Values estimated by a neural network for materials that may not exist (not simulated directly)

With ML-HSE06, we obtain for interstitial H in Ag2Mo2O7 (space group P-1) (remark: further charges may be stable) a (+/0) defect level above the top of the valence band of 2.2 eV.

Calculations on the Co(Mo) defect in MoErO₄F (space group P2₁/c) with ML-HSE06 (remark: further charges may be stable; 4f levels left out) yield a (+/0) defect level above the top of the valence band of 1.0 eV.

Calculations on the Te(Sb) defect in SbI₃ (space group R-3) with ML-HSE06 (remark: further charges may be stable) yield a (+/0) defect level above the top of the valence band of 1.3 eV.

Calculations on the Cl(Se) defect in GeAsSe (space group Pnna) with ML-HSE06 (remark: further charges may be stable) yield a (+/0) defect level above the top of the valence band of 1.6 eV.

Calculations on the Al(Zn) defect in InZnAsTe (space group R3m) with ML-r²SCAN+rVV10 with HSE06 band edges (remark: further charges may be stable) yield a (+/0) defect level above the top of the valence band of 1.0 eV.

Calculations on F on S's site in TeS7 (space group P212121) with ML-HSE06 (remark: further charges may be stable) yield a (+/0) defect level above the top of the valence band of 0.8 eV.

Calculations on Si on Ga's site in GaAlP2 (space group I-42d) with ML-HSE06 (remark: further charges may be stable) yield a (+/0) defect level above the top of the valence band of 2.2 eV.

With ML-r²SCAN+rVV10 with HSE06 band edges, we obtain for La on Sr's site in Sr2MgAs2 (space group Cmc21) (remark: further charges may be stable) a (+/0) defect level above the top of the valence band of 1.8 eV.

Calculations on the V(Se) defect in BaMg₂Se₃ (space group Cc) with ML-HSE06 (remark: further charges may be stable) yield a (+/0) defect level above the top of the valence band of 2.1 eV.

Calculations on the N(O) defect in HfSrO₃ (space group Pnma) with ML-r²SCAN with HSE06 band edges (remark: further charges may be stable) yield a (+/0) defect level above the top of the valence band of 1.8 eV.

With ML-r²SCAN+rVV10 with HSE06 band edges, we obtain for Sn on Sb's site in CuSbSe2 (space group Pnma) (remark: further charges may be stable) a (+/0) defect level above the top of the valence band of 0.1 eV.

With ML-DD-RSH-CAM, we obtain for the Sb(Sn) defect in SnLa₂S₅ (space group Pbam) (remark: further charges may be stable) a (+/0) defect level above the top of the valence band of 0.4 eV.

Calculations on the Li(Zn) defect in ZnP₂O₆ (space group C2/c) with ML-DD-RSH-CAM (remark: further charges may be stable) yield a (+/0) defect level above the top of the valence band of 1.3 eV.

Calculations on the Te(As) defect in In₅As₃Te₃ (space group Pmm2) with ML-HSE06 (remark: further charges may be stable) yield a (+/0) defect level above the top of the valence band of 0.5 eV.

Calculations on F on S's site in Bi2Se2S (space group R3m) with ML-r²SCAN+rVV10 with HSE06 band edges (remark: further charges may be stable) yield a (+/0) defect level above the top of the valence band of 1.1 eV.

Calculations on the S(Cd) defect in CdZn₃Mg₂S₆ (space group P-1) with ML-HSE06 (remark: further charges may be stable) yield a (+/0) defect level above the top of the valence band of 0.8 eV.